Machine-learning estimates, not calculations

compound; method; remark; W_sep [J/m²]
TiAlN2 (001) [rock salt (100)]/CoGe2 (110) junction; surrogate r2SCAN+rVV10; -; 2.93
HfGe2 (010)/HoHg (111) junction; surrogate r2SCAN+rVV10; -; 2.56
YB2 (10-10)/BaSe (100) junction; surrogate r2SCAN+rVV10; this method failed a lab check: work of separation; 1.11
ScAl3 (100)/TiAl3 (001) junction; surrogate r2SCAN+rVV10; -; 3.03
TiSb2 (110)/HfSiO4 (110) junction; surrogate r2SCAN+rVV10; this method failed a lab check: work of separation; 1.44
NiO (100)/tetragonal GeO2 (101) junction; surrogate r2SCAN+rVV10; -; 0.78
MgAu (110)/Ni (111) junction; surrogate r2SCAN+rVV10; -; 2.93
V2O5 (001)/Pb (001) interface; surrogate r2SCAN+rVV10; this method failed a lab check: a work of adhesion's change between two substrates; 0.62
I4/mmm CaO2(001) on R-3m AgScO2(0001); surrogate r2SCAN+rVV10; -; 0.87
Cr5B3 (001)/Rh2O3 (100) junction; surrogate r2SCAN+rVV10; this method failed a lab check: work of separation; 4.75
fcc Co (111)/OsAl2 (001) junction; surrogate r2SCAN+rVV10; this method failed a lab check: work of separation; 3.49
MnGa (001)/Zr5Si3 (10-10) junction; surrogate r2SCAN+rVV10; -; 3.79